Rough figures, taken from calculations and perturbed at random

* hexagonal GaN, fluorine at a nitrogen site next to tin in place of one gallium atom: approximate HSE06 binding energy (positive if they attract) (F_N(0) + Sn_Ga(+1) → F_N–Sn_Ga(+1)) 1.55 eV
* HfO2 (space group Pca21), Al_Hf-Sc_Hf complex: approximate HSE06 (remark: the host may rearrange around Al_Hf–Sc_Hf(0)) E_B (neutral) 0.68 eV
* 4H-SiC (space group P63mc), Mg replacing a Si atom next to a H atom at an interstitial site: approximate HSE06 binding energy with the Fermi level at the valence band's top 1.3 eV
* beta-Ga2O3 (space group C2/m), Al_Ga substitutional defect next to Li on the Ga sublattice: approximate HSE06 complex binding energy for total charge 0 0.24 eV
* silicon, B on Si's site next to interstitial H: approximate HSE06 binding energy (positive if they attract) (between neutral defects) 2.42 eV
* HfZrO4 (space group Pc), Ga_Hf-Ti_Hf complex, an ordered alloy: approximate HSE06 (remark: the host may rearrange around Ga_Hf–Ti_Hf(+1); the host may rearrange around Ga_Hf(+1)) defect-pair binding energy for Ga_Hf(+1) + Ti_Hf(0) → Ga_Hf–Ti_Hf(+1) 0.28 eV